Estimated by a model fitted to DFT

[surrogate r2SCAN meta-GGA] SiC (F4̄3m), vacancy-mediated vanadium diffusion on the C sublattice, 3C, q = +2: migration barrier = 5.87 eV
[ML-predicted HSE06] wurtzite GaN (P63mc), Cl substituting for N next to substitutional Zr on the Ga site: binding energy (positive if they attract) (Cl_N(0) + Zr_Ga(+1) → Cl_N–Zr_Ga(+1)) = 0.24 eV
[ML-estimated HSE06] wurtzite ZnO, Sc at a Zn site beside a S_O substitution: binding energy (positive if they attract) (S_O(0) + Sc_Zn(+1) → S_O–Sc_Zn(+1)) = -0.22 eV
[estimated HSE06] o-HfO2 (Pca21), Li_i-O_i complex (remark: shallow levels aren't counted): transition level for +2/+1 relative to the VBM = 0.59 eV
[ML-HSE06] monoclinic ZrO2, single Zr vacancy and Na at an interstitial site on neighbouring sites: binding energy (positive if they attract) (Fermi level at the host's own trapped hole's level) = 1.68 eV
[estimated HSE06] α-Al2O3 (R-3c), Hf on Al's site next to interstitial Be: fixed-charge binding energy for Hf_Al(-1) + Be_i(0) → Hf_Al–Be_i(-1) = 1.63 eV
[estimated HSE06] Hf0.5Zr0.5O2 in hafnia's polar orthorhombic form, with Hf and Zr in alternate (001) planes, nearest-neighbor pair of an oxygen interstitial and an extra, interstitial chromium atom: energy released by the reaction Cr_i(-1) + O_i(-2) → Cr_i–O_i(-3) = 0.21 eV
[estimated HSE06] low quartz (SiO2), H_i-N_i pair (remark: shallow levels aren't counted): transition level for +2/+1 relative to the VBM = 0.59 eV
[ML-estimated HSE06] beta-Ga2O3 (C2/m), vacancy left by a missing O atom as a nearest neighbour of Te on the O sublattice: binding energy (Fermi level at mid-gap) = 1.03 eV
[ML-estimated HSE06] bixbyite Sc2O3, substitutional Sn on the Sc site with a single Ni atom replacing Sc as its nearest neighbour: binding energy when E_F lies at mid-gap = 0.39 eV
[ML-HSE06] wurtzite AlN (P63mc), one B atom in place of a host Al atom next to the Cl-on-N substitution: charge-conserving binding energy for B_Al(0) + Cl_N(+1) → B_Al–Cl_N(+1) = 1.41 eV
[surrogate HSE06] zinc-blende InP, first-neighbour pair formed by the P vacancy and an extra K atom between lattice sites: binding energy when E_F lies at mid-gap = 0.16 eV
[ML-predicted r2SCAN] BN, Cr atom at an interstitial site with charge +2, zinc-blende: migration barrier = 2.4 eV
[ML-estimated HSE06] rutile GeO2, substitutional Y on the Ge sublattice beside Ag substituting for Ge (remark: shallow levels aren't counted): transition level above valence band (-2/-3) = 2.1 eV
[estimated HSE06] silicon, Co_i-K_i pair: binding energy (positive if they attract) (Co_i(0) + K_i(+1) + e⁻ → Co_i–K_i(0)) = 0.2 eV
[ML-HSE06] InGaZnO4 (P2/m), Ca on Zn's site next to Sb on Ga's site, an ordered alloy: complex binding energy for total charge +2 = 0.06 eV